Q: What does ML-r²SCAN+rVV10 shifted to the HSE06 gap give for YRbSSe in Cmm2?
A: The birefringence at long wavelengths is 0.073.

Task: estimate the ML-r²SCAN+rVV10 shifted to the HSE06 gap result for Ba2SnS5 in P21/c.
Answer: birefringence at long wavelengths 0.091

Q: What does ML-r²SCAN shifted to the HSE06 gap give for Ag2SiO3 in Cmc2_1?
A: The birefringence at long wavelengths is 0.033.

Q: What does ML-r²SCAN+rVV10 shifted to the HSE06 gap give for C20H20Cl4AuN14 in P-1?
A: The birefringence at long wavelengths is 0.40.

Task: estimate the ML-r²SCAN+rVV10 shifted to the HSE06 gap result for LaHfTiAlTeO10 in Cm.
Answer: birefringence at long wavelengths 0.068

Task: estimate the ML-r²SCAN+rVV10 shifted to the HSE06 gap result for Cd3(BO3)2 in P6.
Answer: birefringence at long wavelengths 0.046

Task: estimate the ML-r²SCAN+rVV10 shifted to the HSE06 gap result for ZnGeSbAs in Cc.
Answer: birefringence at long wavelengths 0.196

Task: estimate the ML-r²SCAN shifted to the HSE06 gap result for Ag2TaNbO6 in R3.
Answer: birefringence at long wavelengths 0.042

Q: What does ML-r²SCAN+rVV10 shifted to the HSE06 gap give for C9H16N2O6 in Cc?
A: The birefringence at long wavelengths is 0.080.

Task: estimate the ML-r²SCAN shifted to the HSE06 gap result for MgZn2S4 in I4_1/amd.
Answer: birefringence at long wavelengths 0.076

Task: estimate the ML-r²SCAN+rVV10 shifted to the HSE06 gap result for CaTa2Te4Au6Se5 in Cmm2.
Answer: birefringence at long wavelengths 0.054

Q: What does ML-r²SCAN shifted to the HSE06 gap give for Cs3Hg2Cl2F5 in I4/mmm?
A: The birefringence at long wavelengths is 0.056.

Q: What does ML-r²SCAN shifted to the HSE06 gap give for Mg2H3Cl in P-3m1?
A: The birefringence at long wavelengths is 0.051.

Task: estimate the ML-r²SCAN shifted to the HSE06 gap result for ScAgSeF9 in P2_1.
Answer: birefringence at long wavelengths 0.35

Q: What does ML-r²SCAN shifted to the HSE06 gap give for BiErIn2O6 in R-3?
A: The birefringence at long wavelengths is 0.048.

Task: estimate the ML-r²SCAN+rVV10 shifted to the HSE06 gap result for Dy4Te3Se4 in C2/m.
Answer: birefringence at long wavelengths 0.37

Q: What does ML-r²SCAN+U shifted to the HSE06 gap give for NaCrHf2O6 in C2/c?
A: The birefringence at long wavelengths is 0.047.

Q: What does ML-r²SCAN+rVV10 shifted to the HSE06 gap give for AgICl4 in C2/c?
A: The birefringence at long wavelengths is 0.45.

Q: What does ML-r²SCAN shifted to the HSE06 gap give for TlIn3Cr2O8(OH)6 in R-3m?
A: The birefringence at long wavelengths is 0.029.

Task: estimate the ML-r²SCAN shifted to the HSE06 gap result for Cs2KAl3F12 in R-3m.
Answer: birefringence at long wavelengths 0.0043

Q: What does ML-r²SCAN+rVV10 shifted to the HSE06 gap give for La(OH)2Cl in Pnma?
A: The birefringence at long wavelengths is 0.030.

Q: What does ML-r²SCAN shifted to the HSE06 gap give for BaCu2(TeO3)2Cl2 in P21?
A: The birefringence at long wavelengths is 0.080.

Q: What does ML-r²SCAN shifted to the HSE06 gap give for Cs3K3HgF8 in R-3m?
A: The birefringence at long wavelengths is 0.0048.

Q: What does ML-r²SCAN+U shifted to the HSE06 gap give for BaAlZr2O8 in P1?
A: The birefringence at long wavelengths is 0.115.

Task: estimate the ML-r²SCAN+rVV10 shifted to the HSE06 gap result for Rb2ZrI4Br2 in I4/mmm.
Answer: birefringence at long wavelengths 0.076

Q: What does ML-r²SCAN+rVV10 shifted to the HSE06 gap give for Rb2RuI6 in C2/m?
A: The birefringence at long wavelengths is 0.139.

Q: What does ML-r²SCAN+rVV10 shifted to the HSE06 gap give for RbAgTbBr5 in C2/c?
A: The birefringence at long wavelengths is 0.036.

Q: What does ML-r²SCAN shifted to the HSE06 gap give for Hf(CN2)Br in P2_1/m?
A: The birefringence at long wavelengths is 0.49.

Task: estimate the ML-r²SCAN+rVV10 shifted to the HSE06 gap result for Si6H7BrClP in P-1.
Answer: birefringence at long wavelengths 0.202

Q: What does ML-r²SCAN+rVV10 shifted to the HSE06 gap give for C4H3Cl4O4Rb in P-1?
A: The birefringence at long wavelengths is 0.114.

Q: What does ML-r²SCAN shifted to the HSE06 gap give for BaPaTaO6 in P312?
A: The birefringence at long wavelengths is 0.123.

Q: What does ML-r²SCAN+rVV10 shifted to the HSE06 gap give for Ge24H14 in P2_1/c?
A: The birefringence at long wavelengths is 0.141.